ML estimates for known or invented materials (not calculations):

compound & method & remark & work of adhesion Wad for rigid separation [J/m2] \\
\hline
Cr3Hf/a-HfO2 interface, interfacial oxygen 4.5 nm⁻² & ML-DFT-r2SCAN & a learned potential made the glass & 3.46 \\
Zr/a-HfSiO4 interface & ML-DFT-r2SCAN & a learned potential made the glass & 2.76 \\
Pt3Rh on amorphous ZrO2 & ML-DFT-r2SCAN & a learned potential made the glass & 1.57 \\
crystalline AlTa/a-ZrO2 interface, interfacial oxygen 4.5 nm⁻² & ML-DFT-r2SCAN & a learned potential made the glass & 3.14 \\
crystalline MoTi on amorphous ZrO2 with 2 O/nm² between them & ML-DFT-r2SCAN & a learned potential made the glass & 3.95 \\
Tc3Ir/a-HfO2 interface & ML-DFT-r2SCAN & a learned potential made the glass & 2.52 \\
Ti3Sb/a-HfO2 interface, interfacial oxygen 4.5 nm⁻² & ML-DFT-r2SCAN & a learned potential made the glass & 3.38 \\
Bi3Ba/a-ZrO2 interface & ML-DFT-r2SCAN & a learned potential made the glass & 1.33 \\
BaMo/a-ZrO2 interface & ML-DFT-r2SCAN & a learned potential made the glass & 2.66 \\
SnW on amorphous ZrO2 & ML-DFT-r2SCAN & a learned potential made the glass & 0.45 \\
CrMn on amorphous Al2O3 with 2 O/nm² between them & ML-DFT-r2SCAN & a learned potential made the glass & 2.26 \\
Al3Ru/a-HfSiO4 interface, interfacial oxygen 7 nm⁻² & ML-DFT-r2SCAN & a learned potential made the glass & 2.12 \\
Mg3In/a-ZrO2 interface & ML-DFT-r2SCAN & a learned potential made the glass & 1.92 \\
Ta3Tl/a-HfO2 interface & ML-DFT-r2SCAN & a learned potential made the glass & 1.35 \\
MoTc/a-HfSiO4 interface & ML-DFT-r2SCAN & a learned potential made the glass & 1.71 \\
crystalline ReZr/a-Al2O3 interface & ML-DFT-r2SCAN & a learned potential made the glass & 3.89 \\
crystalline MoTiC2/a-HfSiO4 interface & ML-DFT-r2SCAN & a learned potential made the glass & 0.83 \\
Be3Sb/a-HfSiO4 interface, interfacial oxygen 2 nm⁻² & ML-DFT-r2SCAN & a learned potential made the glass & 1.85 \\
MnZr/a-Al2O3 interface, interfacial oxygen 2 nm⁻² & ML-DFT-r2SCAN & a learned potential made the glass & 3.06 \\
OsTa/a-HfO2 interface & ML-DFT-r2SCAN & a learned potential made the glass & 3.45 \\
crystalline Hf3Sn/a-HfO2 interface & ML-DFT-r2SCAN & a learned potential made the glass & 3.49 \\
largely disordered ScBi/a-HfO2 interface, interfacial oxygen 2 nm⁻² & ML-DFT-r2SCAN & a learned potential made the glass & 3.10 \\
SbCa/a-HfO2 interface & ML-DFT-r2SCAN & a learned potential made the glass & 2.07 \\
crystalline WTiC2/a-ZrO2 interface & ML-DFT-r2SCAN & a learned potential made the glass & 1.64 \\